ML-r²SCAN predicts that the (100) tetragonal intermetallic SrMg₄ surface (space group I4/mmm) has a surface energy of 0.69 J m⁻². ML-r²SCAN gives the (110) surface plane of tetragonal calcium magnesium gold oxide (CaMgAu₄O₈) (space group I4̄) a surface energy of 1.31 J m⁻². ML-r²SCAN predicts that the (100) tetragonal Ni₆GeTe₂ surface (space group I4mm) has a surface energy of 0.91 J m⁻². ML-r²SCAN gives the (101̄4) rhombohedral ZrGeO₃ surface (space group R3̄) a surface energy of 0.41 J m⁻². ML-r²SCAN gives the (101) surface plane of monoclinic calcium aluminum gallium antimonide (Ca₆AlGaSb₆) (space group C2) a surface energy of 0.53 J m⁻². ML-r²SCAN gives the (10-11) surface of Hf5Hg3 (space group P63/mcm) a surface energy of 1.73 J m⁻². ML-r2SCAN+rVV10 gives the (011) surface plane of orthorhombic erbium copper selenide (Er₃CuSe₂) (space group Immm) a surface energy of 1.18 J m⁻². ML-r²SCAN gives the (101̄1) hexagonal intermetallic PtBe₄Ga surface (space group P6̄m2) a surface energy of 1.41 J m⁻². ML-r2SCAN+rVV10 predicts that the (101̄0) surface plane of hexagonal niobium gold tin carbide (Nb₄AuSnC₂) (space group P6̄m2) has a surface energy of 2.09 J m⁻². ML-r²SCAN gives the (115) surface plane of orthorhombic lead gallium oxide (PbGa₂O₄) (space group Ama2) a surface energy of 1.00 J m⁻². ML-r²SCAN predicts that the (011) monoclinic NaZn₂ClO₆ surface (space group P2₁/c) has a surface energy of 0.46 J m⁻². ML-r²SCAN predicts that the (100) surface plane of orthorhombic iron nickel silicide (Fe₂Ni₃Si) (space group Cmmm) has a surface energy of 2.19 J m⁻². ML-r²SCAN gives the (101) orthorhombic intermetallic CoIr surface (space group Pnma) a surface energy of 2.45 J m⁻². ML-r²SCAN predicts that the (101̄0) hexagonal Pt₆Si₂B surface (space group P6̄2m) has a surface energy of 1.44 J m⁻². ML-r²SCAN gives the (131̄) surface plane of monoclinic molybdenum palladium silicide (Mo₁₁PdSi₂₄) (space group C2) a surface energy of 1.90 J m⁻². ML-PBEsol predicts that the (041) surface of Mg3RhSn (space group Cmcm) has a surface energy of 1.02 J m⁻². ML-r²SCAN predicts that the (101) surface plane of tetragonal potassium lutetium zirconium oxide (KLuZrO₄) (space group P4̄2₁m) has a surface energy of 0.91 J m⁻². ML-r²SCAN gives the (332) cubic intermetallic Ga₃Co₇ surface (space group Im3̄m) a surface energy of 2.02 J m⁻². ML-r2SCAN+rVV10 gives the (001) surface of SrCa3Se4 (space group Cmmm) a surface energy of 0.70 J m⁻². ML-r²SCAN predicts that the (001) surface plane of tetragonal yttrium palladium copper phosphide (Y₂Pd₄CuP₃) (space group P4̄m2) has a surface energy of 1.36 J m⁻². ML-r²SCAN predicts that the (101) orthorhombic intermetallic Sc₆Co₅Cu surface (space group Immm) has a surface energy of 1.87 J m⁻². ML-r²SCAN gives the (11-20) surface of CaLa3Zn4CdRu7 (space group R3m) a surface energy of 1.30 J m⁻². ML-r²SCAN predicts that the (101̄1) trigonal La₂Y₃ZrPd₃Pt surface (space group P3m1) has a surface energy of 1.10 J m⁻². ML-r²SCAN gives the (114) tetragonal intermetallic RhPb₂ surface (space group I4/mcm) a surface energy of 0.61 J m⁻².